Estimated by a model fitted to DFT

alpha-quartz SiO2 (P3221), H at an interstitial site as a nearest neighbour of Ga on the Si sublattice
functional: estimated HSE06
binding energy (positive if they attract) (Fermi level at the conduction band's bottom): -0.81 eV

polar orthorhombic HfO2, H at an interstitial site and an extra Mn atom between lattice sites on neighbouring sites
functional: ML-estimated HSE06
remark: shallow levels aren't counted
+2/+1 thermodynamic level below the CBM: 2.58 eV

β-Ga2O3, Cl on O's site next to interstitial Li
functional: estimated HSE06
complex binding energy with E_F at mid-gap: -0.35 eV

wurtzite GaN, nearest-neighbor pair of substitutional Zr on the Ga sublattice and Ca replacing a Ga atom
functional: surrogate HSE06
binding energy (positive if they attract) (Ca_Ga(-1) + Zr_Ga(+1) → Ca_Ga–Zr_Ga(0)): 0.56 eV

alpha-Al2O3, nearest-neighbour pair of C occupying one Al site and the Cu interstitial
functional: ML-HSE06
complex binding energy, C_Al(-3) + Cu_i(-1) → C_Al–Cu_i(-4): 4.17 eV

4H-SiC, complex of substitutional Au on the Si sublattice and a F atom at an interstitial site
functional: ML-HSE06
stabilization energy of the pair in Au_Si(-1) + F_i(-1) → Au_Si–F_i(-2): 0.35 eV

monoclinic ZrO2, Se on O's site next to interstitial Zr
functional: estimated HSE06
pair binding energy (Se_O(0) + Zr_i(+1) → Se_O–Zr_i(+1)): 0.42 eV

Si-I, P occupying one Si site and Be at an interstitial site on neighbouring sites
functional: ML-predicted HSE06
binding energy, neutral complex from neutral partners: 0.28 eV

beta-Si3N4, Fe replacing a Si atom next to Ge in place of one Si atom
functional: surrogate HSE06
neutral complex dissociation energy: 0.04 eV

zinc-blende ZnSe, interstitial Cr atoms [+3]
functional: ML-r2SCAN
migration barrier: 1.18 eV

HfZrO4 (Pc), Si atom occupying an O site next to Ta substituting for Hf, an ordered alloy
functional: ML-estimated HSE06
remark: shallow levels aren't counted
transition level above valence band (-3/-5): 5.44 eV

rutile germanium(IV) oxide (P42/mnm), vanadium hopping between interstitial positions, singly positive
functional: ML-predicted r2SCAN
migration barrier: 0.85 eV

anatase TiO2, C on the O sublattice as a nearest neighbour of one Mo atom in place of a host Ti atom
functional: ML-estimated HSE06
remark: shallow levels aren't counted
+8/+6 level, VBM-referenced: 2.12 eV

cubic GaAs, V_Ga-Cl_i complex
functional: estimated HSE06
binding energy (positive if they attract) (v_Ga(-1) + Cl_i(+1) → v_Ga–Cl_i(0)): 1.8 eV

bulk hexagonal BN, nearest-neighbor pair of a Si_N substitution and a Ba_B substitution
functional: ML-HSE06
remark: shallow levels aren't counted
ε(-1/-2) − E_V: 4.44 eV

germanium, complex of a B atom occupying a Ge site and a Sb atom occupying a Ge site
functional: ML-predicted HSE06
binding energy (positive if they attract) (between neutral defects): 1.09 eV